Estimated by a model fitted to DFT

## monoclinic HfO2 [P21/c], complex of K replacing a Hf atom and an O atom at an interstitial site
estimated HSE06 results
remark: shallow levels aren't counted
E_C − ε(-1/-3): 3.57 eV